{"formula": "Na4CaCl6", "sg": "Cmcm", "case": "(023) slab", "xc": "ML-r2SCAN+D4", "E_surf [J m⁻²]": 0.31}
{"formula": "CrNiSi2", "sg": "P21", "xc": "ML-r²SCAN", "bulk elastic modulus [GPa]": 178}